Estimates, from a fitted model

# ML-estimated χ [eV]; ML-estimated Young's modulus [GPa]; ML-estimated total thermal conductivity [W/(cm K)]
Eu3Al2Sb4 | 3.22 60 0.0168
CH6NSeCl3 | 3.21 13.3 0.0095
CsSr2In(CN2)4 | 1.26 53 0.0205
ClF5 [C2/c] | 4.02 13.3 0.0112
RbI0.95Br0.05 | 1.00 13.1 0.0168
KTlFeBr5 | 4.41 15.9 0.0066
Cr4SrO7 | 2.77 202 0.0349
ErAg2I2Cl3 | 3.47 20.5 0.00403